NaAuSe2 (No. 166); ML-r2SCAN+rVV10; mean lattice thermal conductivity with one isotope of each element at 300 K by the Boltzmann equation in r2SCAN: 3.6 W/(m K)
BaMg3(CO3)4 (No. 155); ML-r2SCAN; electronic permittivity: 2.68
Sr4CaYCu4Ga2O14 (No. 5); ML-HSE06; estimated band gap: 0.23 eV
Y6SnTe3S2 (No. 12); ML-r2SCAN+rVV10; plasma frequency: 3.15 eV
K3PaTcF14 (No. 3); ML-r2SCAN; formation energy: -3.13 eV/atom
Mg4Zr4Al2GaCo (P4/mcc); ML-r2SCAN; shear modulus: 49.0 GPa
Ca6RuO8 (Fm-3m); ML-r2SCAN; electronic permittivity: 3.95
BL Na2MnS2O6(H2O)2; ML-r2SCAN+rVV10 (remark: this method failed a lab check); work of separation: 0.432 J/m²
Cu(BF4)F (No. 85), (121) surface plane, from the bulk band edges; ML-HSE06; ionization energy: 10.41 eV
MgHgTeS (No. 160); ML-r2SCAN+rVV10; mean lattice thermal conductivity with one isotope of each element at 300 K by the Boltzmann equation in r2SCAN: 1.86 W/(m K)
BaMoS4 (No. 149); ML-r2SCAN+rVV10; mean lattice thermal conductivity with one isotope of each element at 300 K by the Boltzmann equation in r2SCAN: 1.01 W/(m K)
Tl2Mn3Te6 (No. 12), (20-1) surface plane; ML-r2SCAN; work function: 4.52 eV
3C-SiC(001) contacted by GdB6; ML-r2SCAN with HSE06 band edges (remark: this method failed a lab check; 4f levels left out); electron barrier: 0.48 eV
amorphous SiO2-La2O3 (molar ratio 71:29); an ML model of a learned potential; density: 4.31 g/cm³
K4Au3Br (No. 166); ML-HSE06; estimated band gap: 1.49 eV
MoTeO6 (No. 15); ML-r2SCAN and HSE06; electronic permittivity: 5.04
Sn2Te2Se6 (P21/c), at 300 K; ML-r2SCAN+rVV10; isotopically pure lattice thermal conductivity: 0.55 W/(m K)
amorphous Zr0.39Hf0.38Si0.12Al0.11O1.03N0.61; ML-r2SCAN+rVV10 (remark: a learned potential made the glass); Young's modulus: 151 GPa
KCaGd3La2O5Cl6 (No. 157); ML-r2SCAN; bulk modulus: 31.2 GPa
Mg2Ir5AlSi2 (No. 127), (210) surface plane; ML-PBEsol; surface energy: 2.13 J/m2
AlGaAs (Al content 81.25%)/GaAsP (P content 93.75%) heterojunction, (110) orientation, at the in-plane lattice constant of GaP0.875Sb0.125; ML-HSE06 + spin-orbit coupling (remark: this method failed a lab check); electron barrier from the first layer into the second: 0.40 eV
BaAgP (No. 63); ML-r2SCAN; mean lattice thermal conductivity with one isotope of each element at 300 K by the Boltzmann equation in r2SCAN: 2.38 W/(m K)
zincblende strontium monoselenide; ML-r2SCAN+rVV10; mean electron effective mass: 0.38 m_e
Tl5In2F12 (No. 12); ML-r2SCAN; bulk modulus: 31.4 GPa
β-Ga2O3(-201) contacted by ZrCr2; ML-r2SCAN with HSE06 band edges (remark: this method failed a lab check); electron barrier: -0.10 eV
amorphous SiO2-CaO-Al2O3 (molar ratio 52.7:37.4:9.9); ML-r2SCAN (remark: a learned potential made the glass); static dielectric constant: 7.7
a-Al2O3/crystalline Nb3Al interface, with 4.5 interfacial O atoms per nm²; ML-r2SCAN (remark: a learned potential made the glass; this method failed a lab check); effective work function: 4.06 eV
La3YAl4MoO14 (No. 129); ML-r2SCAN; electronic permittivity by r2SCAN: 4.62
In0.1875Al0.8125As0.125P0.875/Al0.3125Ga0.6875As0.0625P0.9375 heterojunction, (110) orientation, at the in-plane lattice constant of GaAs; ML-HSE06 + spin-orbit coupling (remark: this method failed a lab check); hole barrier from the first layer into the second: -0.32 eV
Y6BiTeSe8 (No. 12), Bi vacancy diffusion, path: the easiest; ML-r2SCAN+rVV10 on a learned potential's paths; migration barrier: 1.20 eV
KLaTi2O6 (No. 15); ML-r2SCAN; mean electron effective mass: 6.5 m_e
AcRhSeO6 (No. 149); ML-r2SCAN; mean electron effective mass: 1.53 m_e